Rough figures, taken from calculations and perturbed at random.

We report the approximate r2SCAN with HSE06 band edges hole barrier for Yb3Ge5 on Ge(111) as about 0.31 eV.
Next is K migration by the interstitial mechanism in BAs (F-43m, zinc-blende, charge +1), where approximate DFT (r2SCAN) puts the migration barrier (in all three dimensions) at about 1.4 eV.
Based on approximate DFT (r2SCAN), the upper bound on the migration barrier (in all three dimensions) for V_Ti-mediated Cu_Ti diffusion in Ti (#194, hcp) is estimated at about 0.8 eV.
For a system consisting of a Hᵢ-V_Al pair in α-Al₂O₃ (#167) (remark: the host may rearrange around v_Al–H_i(+2); the host may rearrange around v_Al–H_i(+1)), the approximate hybrid DFT (HSE06) transition level below conduction band (+2/+1) is 7.86 eV.
The approximate DFT (r2SCAN) result for the lowest energy found relative to the nearest pair (charge 0, 4.3 Å apart) of N on O's site next to Si on In's site in bixbyite In2O3 (Ia-3) is about 0.49 eV.
Within the approximate DFT (r2SCAN) approximation, the partition energy (inside Si0.5Ge0.5 less inside Ge) for the Li interstitial at the interface between Si₀.₅Ge₀.₅ and the Ge(001) substrate (1.55 × 10¹⁴ atoms per square centimeter) (remark: the alloy is an ordered stand-in) takes the value about -0.29 eV.
As for Y(0001)/monolayer SnS₂ (remark: the sheet didn't stay whole), the unrelaxed work of separation with approximate r2SCAN+rVV10 comes out at 8.71 J/m².
With the approximate PBE0 functional, the transition level above valence band (+2/+1) for a V_O-Y_Al pair in α-Al₂O₃ works out to about 4.14 eV.
The predicted segregation energy (from the interior of Si0.75Ge0.25) for thallium occupying Ge or Si lattice sites at the interface of Si₀.₇₅Ge₀.₂₅ on (001)-oriented silicon (1.69 × 10¹⁴ atoms per square centimeter) (remark: the alloy is an ordered stand-in), using approximate hybrid DFT (HSE06), is 0.1 eV.
In approximate DFT (r2SCAN), the top of the highest hop in which the guest moves associated with V_Au-mediated Cu_Au diffusion in Au is 1.0 eV.
